{"formula": "Hg6SiPo4S4", "sg": "C2/m, #12", "xc": "ML-r2SCAN+rVV10", "smallest intraband plasma frequency [eV]": 0.35}
{"formula": "EuCu4In8", "sg": "P2_1/m, #11", "xc": "ML-DFT (r2SCAN)", "smallest intraband plasma frequency [eV]": 3.78}
{"formula": "Zn2PtAl2", "sg": "C2/m, #12", "xc": "ML-DFT (r2SCAN)", "smallest intraband plasma frequency [eV]": 5.41}
{"formula": "FePd7Sn2Te2", "sg": "I4/mmm, #139", "xc": "ML-DFT (r2SCAN)", "smallest intraband plasma frequency [eV]": 2.11}
{"formula": "Pd29Se4", "sg": "Imma, #74", "xc": "ML-r2SCAN+rVV10", "smallest intraband plasma frequency [eV]": 2.20}
{"formula": "La4Pt3In", "sg": "Pmm2, #25", "xc": "ML-DFT (r2SCAN)", "smallest intraband plasma frequency [eV]": 2.38}
{"formula": "VWMn2", "sg": "P4/mmm, #123", "xc": "ML-DFT (r2SCAN)", "smallest intraband plasma frequency [eV]": 5.35}
{"formula": "Ca2Ga3Si", "sg": "Fmmm, #69", "xc": "ML-DFT (r2SCAN)", "smallest intraband plasma frequency [eV]": 2.40}
{"formula": "HfTi3N2", "sg": "P-3m1", "xc": "ML-DFT (r2SCAN)", "smallest intraband plasma frequency [eV]": 2.81}
{"formula": "La2InNi", "sg": "P4/mmm, #123", "xc": "ML-DFT (r2SCAN)", "smallest intraband plasma frequency [eV]": 3.84}
{"formula": "CuAg2Mg4", "sg": "Ama2, #40", "xc": "ML-DFT (r2SCAN)", "smallest intraband plasma frequency [eV]": 5.70}
{"formula": "Y3MgB4", "sg": "Immm", "xc": "ML-DFT (r2SCAN)", "smallest intraband plasma frequency [eV]": 2.67}
{"formula": "Sr2Ca2Sc5PoO12", "sg": "Amm2, #38", "xc": "ML-DFT (r2SCAN)", "smallest intraband plasma frequency [eV]": 0.04}
{"formula": "Ti4Mn3Zn4Cu4Ru", "sg": "P3, #143", "xc": "ML-DFT (r2SCAN)", "smallest intraband plasma frequency [eV]": 1.78}
{"formula": "Ti3MnGa2Fe3", "sg": "P-62m, #189", "xc": "ML-DFT (r2SCAN)", "smallest intraband plasma frequency [eV]": 1.98}
{"formula": "ordered LaGa0.5In4.5", "sg": "P4/mmm, #123", "xc": "ML-DFT (r2SCAN)", "smallest intraband plasma frequency [eV]": 4.19}
{"formula": "Hf2PtAg3", "sg": "P6/mmm, #191", "xc": "ML-DFT (r2SCAN)", "smallest intraband plasma frequency [eV]": 3.07}
{"formula": "Ca3Ni7Zn2", "sg": "R-3m", "xc": "ML-DFT (r2SCAN)", "smallest intraband plasma frequency [eV]": 2.43}
{"formula": "Hf2CaSiCu2Al3", "sg": "Amm2, #38", "xc": "ML-DFT (r2SCAN)", "smallest intraband plasma frequency [eV]": 2.45}
{"formula": "Ba7LaAl4Pt8", "sg": "Imm2", "xc": "ML-DFT (r2SCAN)", "smallest intraband plasma frequency [eV]": 1.50}
{"formula": "Ca3Mg9Nb2", "sg": "Immm, #71", "xc": "ML-DFT (r2SCAN)", "smallest intraband plasma frequency [eV]": 2.27}
{"formula": "ScTa4Pt6", "sg": "Cmmm, #65", "xc": "ML-DFT (r2SCAN)", "smallest intraband plasma frequency [eV]": 3.16}
{"formula": "Sr2AuGa", "sg": "P4/mmm, #123", "xc": "ML-DFT (r2SCAN)", "smallest intraband plasma frequency [eV]": 3.76}
{"formula": "LaBaCu2Ge2", "sg": "P1, #1", "xc": "ML-DFT (r2SCAN)", "smallest intraband plasma frequency [eV]": 1.50}